Machine-learning estimates, not calculations

Task: estimate the ML-predicted HSE06 result for the first-neighbour pair formed by the Br-on-N substitution and substitutional Cl on the N site in wurtzite AlN (space group P63mc) (remark: shallow levels aren't counted).
Answer: position of the +4/+2 level above the VBM 3.46 eV

Q: What does surrogate HSE06 give for Y on Zr's site next to interstitial O in HfZrO4 (space group Pc) (an ordered alloy) (remark: shallow levels aren't counted)?
A: The energy of the +2/+1 transition above the valence band top is 0.58 eV.

Task: estimate the ML-predicted HSE06 result for P substituting for O next to a V_O vacancy in bixbyite In2O3 (remark: shallow levels aren't counted).
Answer: ε(+7/+5) above the valence band maximum 0.84 eV

Task: estimate the ML-estimated HSE06 result for substitutional Fe on the Zr site adjacent to the B_Si substitutional defect in ZrSiO4 (space group I41/amd) (remark: shallow levels aren't counted).
Answer: -2/-3 thermodynamic level (from VBM) 4.77 eV

Task: estimate the surrogate HSE06 result for a nearest-neighbor pair of an O_i interstitial and chlorine on the silicon site in 4H-SiC (remark: shallow levels aren't counted).
Answer: -1/-2 level relative to the VBM 3.12 eV

Task: estimate the ML-predicted HSE06 result for Mg on Ga's site next to Re on Ga's site in wurtzite GaN (remark: shallow levels aren't counted).
Answer: ε(+1/0) − E_V 2.02 eV

Task: estimate the surrogate HSE06 result for a complex of a Nb_Hf substitution and an O_i interstitial in o-HfO2 (space group Pca21) (remark: shallow levels aren't counted).
Answer: position of the -2/-3 level above the VBM 4.67 eV

Q: What does estimated HSE06 give for a complex of a Mo_Hf substitution and zinc replacing a hafnium atom in HfSiO4 (space group I41/amd) (remark: shallow levels aren't counted)?
A: The ε(+2/+1) − E_V is 0.33 eV.

Task: estimate the estimated HSE06 result for Cd replacing a Ge atom next to Si in place of one Ge atom in alpha-quartz GeO2 (space group P3121) (remark: shallow levels aren't counted).
Answer: +1/0 thermodynamic level (from VBM) 0.72 eV

Q: What does ML-estimated HSE06 give for As on the O site next to a N atom at an interstitial site in α-quartz SiO2 (remark: shallow levels aren't counted)?
A: The E(+2/+1) − E_VBM is 1.81 eV.

Task: estimate the ML-predicted HSE06 result for Be at a Ga site next to a Sn atom occupying a Ga site in crystalline InGaZnO4, with Ga and Zn ordered in rows (remark: shallow levels aren't counted).
Answer: thermodynamic charge transition level (+1/0) from the valence band 0.41 eV

Q: What does ML-estimated HSE06 give for the 1NN complex of Ti on the Mo sublattice with the Fe_Mo substitutional defect in 2H-MoS2 (remark: shallow levels aren't counted)?
A: The transition level above valence band (0/-1) is 0.19 eV.

Q: What does ML-estimated HSE06 give for substitutional Sn on the Zn sublattice beside a P atom occupying a Se site in sphalerite ZnSe (remark: shallow levels aren't counted)?
A: The energy of the +1/-1 transition above the valence band top is 2.05 eV.

Task: estimate the ML-HSE06 result for an interstitial K atom in the first coordination shell of one Zr atom in place of a host B atom in bulk hexagonal BN (remark: shallow levels aren't counted).
Answer: transition level above valence band (+2/+1) 2.49 eV

Q: What does ML-HSE06 give for the Ca_Al-Te_O complex in corundum (Al2O3) (remark: shallow levels aren't counted)?
A: The +2/+1 charge-state transition energy above the VBM is 1.48 eV.

Task: estimate the ML-HSE06 result for a nearest-neighbor pair of Sr in place of one Cu atom and a Sc_Cu substitution in cuprite Cu2O (remark: shallow levels aren't counted).
Answer: transition level for +2/+1 relative to the VBM 1 eV

Task: estimate the ML-HSE06 result for the Fe_Si-P_N complex in orthorhombic Si2N2O (remark: shallow levels aren't counted).
Answer: location of ε(0/-1) above the valence band edge 2.42 eV

Q: What does ML-estimated HSE06 give for a nearest-neighbor pair of a manganese interstitial and an extra, interstitial cobalt atom in diamond cubic Si (space group Fd-3m) (remark: shallow levels aren't counted)?
A: The +2/+1 thermodynamic level (from VBM) is 0.56 eV.

Q: What does ML-predicted HSE06 give for P on O's site next to a vacancy of Mg in MgO (space group Fm-3m) (remark: shallow levels aren't counted)?
A: The transition level above valence band (+3/+1) is 1.47 eV.

Task: estimate the ML-HSE06 result for hafnium replacing a tungsten atom next to a N_i interstitial in 2H-WSe2 (remark: shallow levels aren't counted).
Answer: ε(0/-1) − E_V 0.81 eV

Task: estimate the ML-estimated HSE06 result for a single Fe interstitial paired with N at a site normally held by O at nearest-neighbour distance in anatase TiO2 (space group I41/amd) (remark: shallow levels aren't counted).
Answer: transition level for +8/+7 relative to the VBM 0.99 eV

Task: estimate the ML-estimated HSE06 result for a complex of a C_O substitution and Te in place of one O atom in m-ZrO2 (remark: shallow levels aren't counted).
Answer: position of the 0/-2 level above the VBM 3.68 eV

Task: estimate the ML-HSE06 result for substitutional F on the C site as a nearest neighbour of an extra Cl atom between lattice sites in diamond (remark: shallow levels aren't counted).
Answer: energy of the +1/0 transition above the valence band top 1.66 eV

Q: What does ML-HSE06 give for the 1NN complex of a single Li atom replacing Sn with the F-on-O substitution in rutile SnO2 (remark: shallow levels aren't counted)?
A: The (+1/0) level measured from the valence band maximum is 0.58 eV.

Q: What does surrogate HSE06 give for phosphorus at a silicon site paired with tin at a silicon site in β-Si3N4 (remark: shallow levels aren't counted)?
A: The transition level above valence band (+1/-1) is 3.58 eV.

Task: estimate the estimated HSE06 result for substitutional Ga on the As sublattice next to Mg replacing a Ga atom in cubic GaAs (remark: shallow levels aren't counted).
Answer: transition level above valence band (+1/0) 0.13 eV

Task: estimate the ML-predicted HSE06 result for a complex of Zn on the O site and an extra, interstitial H atom in wurtzite ZnO (space group P63mc) (remark: shallow levels aren't counted).
Answer: +5/+3 ionization level above the VBM 0.55 eV

Q: What does surrogate HSE06 give for substitutional Ge on the In site as a nearest neighbour of As occupying one In site in CuAu-type InGaAs2 (an ordered alloy) (remark: shallow levels aren't counted)?
A: The E(+3/+2) − E_VBM is 0.04 eV.